Machine-learning estimates, not calculations

Crystal  Theory  Work of separation [J/m²]
ZrCoBi(110)/Xe(110)  ML-estimated r²SCAN+rVV10  0.25
Ac(111)/Os(10-10)  ML-estimated r²SCAN+rVV10  3.86